Surrogate-model predictions

At the estimated HSE06 level, one Fe atom in an interstitial position directly beside the Mg_Ga substitutional defect in monoclinic Ga2O3 shows a charge-conserving binding energy for Mg_Ga(-1) + Fe_i(0) → Mg_Ga–Fe_i(-1) of 0.25 eV.
At the ML-predicted HSE06 level, the 1NN complex of one Te atom in place of a host O atom with an empty O lattice site in orthorhombic Si2N2O shows a binding energy of the neutral pair of 0.71 eV.